Estimates from a network trained on simulations for possibly hypothetical materials.

We ran ML-r2SCAN+rVV10 with HSE06 band edges on the TeO₂(100) (P4₁2₁2)/SnSe(100) (Pnma) interface and found that its valence offset (film less substrate) is -2.0 eV.